Estimates for ideal, clean interfaces

BaNiO3 (11-20) (P6_3/mmc)/PtS (001) (P4_2/mmc) stack / estimated r2SCAN+rVV10 / W_sep 0.75 J/m2
MoSi-terminated A15-structured Mo3Si (001) with a Cu3Au (111) overlayer / estimated r2SCAN+rVV10 (remark: this method has passed no lab check, and failed one on pairs that react) / W_sep 3.47 J/m2
P63/mmc Co(10-11) on Im-3m Li(100) / estimated r2SCAN+rVV10 / W_sep 2.32 J/m2
PtSn (10-10) (P6_3/mmc)/Cu (100) (Fm-3m) stack / estimated r2SCAN+rVV10 / W_sep 2.17 J/m2
AgAlSe2 (103) (I-42d)/LiO (0001) (P6_3/mmc) stack / estimated r2SCAN+rVV10 / W_sep 0.51 J/m2
rock salt-structured LiF (001) with a Tl (0001) overlayer / estimated r2SCAN+rVV10 (remark: this method failed a lab check: a work of adhesion's change between two substrates) / W_sep 0.29 J/m2
MoP2 (010) (Cmc2_1)/Sr2NI (10-11) (R-3m) stack / estimated r2SCAN+rVV10 (remark: this method failed a lab check: work of separation) / W_sep 0.7 J/m2
C2/c Cu6Sn5(100) on Pm-3m SrMg(110) / estimated r2SCAN+rVV10 / W_sep 1.77 J/m2
Fm-3m Cu(110) on P63/mmc V2AlC(0001) / estimated r2SCAN+rVV10 / W_sep 4.15 J/m2
AgCuS (001) (Cmcm)/ZnS (0001)A (P6_3mc) [4H polytype] stack / estimated r2SCAN+rVV10 / W_sep 1.82 J/m2
Ir (111) (Fm-3m)/BaMg2P2 (0001) (P-3m1) stack / estimated r2SCAN+rVV10 (remark: this method failed a lab check: work of separation) / W_sep 2.24 J/m2
TaO2 (100) (P4_2/mnm)/AlF3 (10-11) (R-3c) stack / estimated r2SCAN+rVV10 (remark: this method failed a lab check: work of separation) / W_sep 2.19 J/m2
Pnma NiGe(101) on P63/mmc Ti3SiC2(0001) / estimated r2SCAN+rVV10 / W_sep 4.42 J/m2
Y(0001) on AlF3(11−20) (rhombohedral trifluoride structure) / estimated r2SCAN+rVV10 (remark: this method failed a lab check: a work of adhesion's change between two substrates) / W_sep 1.09 J/m2
Co2MnSn (111) (Fm-3m)/ZrO2 (001) (P4_2/nmc) stack / estimated r2SCAN+rVV10 (remark: this method failed a lab check: work of separation) / W_sep 2.01 J/m2
SrHg (100) (Pm-3m)/Co2MnSi (211) (Fm-3m) stack / estimated r2SCAN+rVV10 / W_sep 2.37 J/m2